Compound; Functional; Remark; Formation energy per atom (E_form) [eV/atom]
glassy Si₀.₇₄Ge₀.₂₆O₂; ML-r²SCAN+rVV10; a learned potential made the glass; -2.64
glassy Al₀.₆₈Ti₀.₁₇Hf₀.₁₁La₀.₀₄O₁.₆₄; ML-r²SCAN+rVV10; a learned potential made the glass; -3.34